ML-r²SCAN with HSE06 band edges predicts that P_Ga in Sr2ScGaS5 (No. 36) (growth conditions giving the lowest defect formation energy) (remark: further charges may be stable) has a defect formation energy at the valence band maximum (q = +1) of -0.23 eV.
ML-r²SCAN with HSE06 band edges predicts that V_Ti in Y4Ti3O12 (No. 7) (growth conditions giving the lowest defect formation energy) (remark: further charges may be stable) has a defect formation energy at the valence band maximum (q = +1) of 4.11 eV.
ML-r²SCAN with HSE06 band edges predicts that V_S in BiPS (No. 62) (growth conditions giving the lowest defect formation energy) (remark: further charges may be stable) has a defect formation energy at the valence band maximum (q = +1) of 0.77 eV.
ML-r²SCAN with HSE06 band edges predicts that La_Sr in strontium orthosilicate (No. 14) (growth conditions giving the lowest defect formation energy) (remark: further charges may be stable) has a defect formation energy at the valence band maximum (q = +1) of -4.02 eV.
ML-r²SCAN with HSE06 band edges gives Nb on Hf's site in MgHfN2 (I41/amd) (in the growth that favours it most) (remark: further charges may be stable) a defect formation energy at the valence band maximum (q = +1) of -0.80 eV.
ML-r²SCAN with HSE06 band edges gives Sc_W in tristrontium tungstate (No. 148) (growth conditions giving the lowest defect formation energy) (remark: further charges may be stable) a defect formation energy at the valence band maximum (q = +1) of 2.36 eV.
ML-r²SCAN with HSE06 band edges gives I_Se in FeSbSe (No. 14) (growth conditions giving the lowest defect formation energy) (remark: further charges may be stable) a defect formation energy at the valence band maximum (q = +1) of 1.34 eV.
ML-r²SCAN+rVV10 with HSE06 band edges predicts that F on Te's site in BeAlSbTe (R3m) (in the growth that favours it most) (remark: further charges may be stable) has a defect formation energy at the valence band maximum (q = +1) of 1.98 eV.
ML-r²SCAN with HSE06 band edges gives F_O in lutetium niobate (No. 88) (growth conditions giving the lowest defect formation energy) (remark: further charges may be stable) a defect formation energy at the valence band maximum (q = +1) of -3.03 eV.
ML-r²SCAN with HSE06 band edges predicts that V_P in Li4SnP10 (No. 160) (growth conditions giving the lowest defect formation energy) (remark: further charges may be stable) has a defect formation energy at the valence band maximum (q = +1) of 0.70 eV.
ML-r²SCAN with HSE06 band edges gives Mn_Mo in ErMoO4F (No. 14) (growth conditions giving the lowest defect formation energy) (remark: further charges may be stable) a defect formation energy at the valence band maximum (q = +1) of 1.56 eV.
ML-r²SCAN with HSE06 band edges predicts that Y_i in yttrium(III) sulfide (No. 12) (growth conditions giving the lowest defect formation energy) (remark: further charges may be stable) has a defect formation energy at the valence band maximum (q = +1) of -0.88 eV.
ML-r²SCAN with HSE06 band edges gives Pr_Nb in Nb2Pd3S8 (No. 55) (growth conditions giving the lowest defect formation energy) (remark: further charges may be stable) a defect formation energy at the valence band maximum (q = +1) of 2.45 eV.
ML-r²SCAN+rVV10 with HSE06 band edges predicts that Te_i in Fr3VTe3S (No. 160) (growth conditions giving the lowest defect formation energy) (remark: further charges may be stable) has a defect formation energy at the valence band maximum (q = +1) of 0.86 eV.
ML-r²SCAN with HSE06 band edges predicts that H_i in Sc3AlO6 (No. 36) (growth conditions giving the lowest defect formation energy) (remark: further charges may be stable) has a defect formation energy at the valence band maximum (q = +1) of -1.58 eV.
ML-r²SCAN with HSE06 band edges gives Pr on Cd's site in Cu2CdSiSeS3 (Cm) (in the growth that favours it most) (remark: further charges may be stable) a defect formation energy at the valence band maximum (q = +1) of 0.28 eV.
ML-r²SCAN+rVV10 with HSE06 band edges gives P_Si in CsSmSiS4 (No. 19) (growth conditions giving the lowest defect formation energy) (remark: further charges may be stable) a defect formation energy at the valence band maximum (q = +1) of -1.57 eV.
ML-r²SCAN with HSE06 band edges predicts that interstitial Li in Mg2Si2AsP3 (C2) (in the growth that favours it most) (remark: further charges may be stable) has a defect formation energy at the valence band maximum (q = +1) of -0.48 eV.
ML-r²SCAN with HSE06 band edges predicts that Zn_Al in ZnAlCrS4 (No. 91) (growth conditions giving the lowest defect formation energy) (remark: further charges may be stable) has a defect formation energy at the valence band maximum (q = +1) of 1.09 eV.
ML-r²SCAN with HSE06 band edges predicts that C_S in CuHg2InS4 (No. 31) (growth conditions giving the lowest defect formation energy) (remark: further charges may be stable) has a defect formation energy at the valence band maximum (q = +1) of 4.27 eV.
ML-r²SCAN+rVV10 with HSE06 band edges predicts that Li_Cd in Cu2CdSnTe2Se2 (No. 5) (growth conditions giving the lowest defect formation energy) (remark: further charges may be stable) has a defect formation energy at the valence band maximum (q = +1) of 1.27 eV.
ML-r²SCAN+rVV10 with HSE06 band edges predicts that Tb_Mg in MgHgSe2 (No. 115) (growth conditions giving the lowest defect formation energy) (remark: further charges may be stable) has a defect formation energy at the valence band maximum (q = +1) of -0.21 eV.
ML-r²SCAN+rVV10 with HSE06 band edges gives Si_Al in Ca3Al2As4 (No. 15) (growth conditions giving the lowest defect formation energy) (remark: further charges may be stable) a defect formation energy at the valence band maximum (q = +1) of 0.04 eV.
ML-r²SCAN+rVV10 with HSE06 band edges gives Fe_Mg in Mg4Se3S (No. 31) (growth conditions giving the lowest defect formation energy) (remark: further charges may be stable) a defect formation energy at the valence band maximum (q = +1) of -1.02 eV.